* TmMoO4Cl [C2/m, #12]: ML-r2SCAN (remark: 4f levels left out) estimated electronic band gap 2.9 eV
* Mn2PtTe [I4/mmm, #139]: ML-r2SCAN estimated electronic band gap 0.0 eV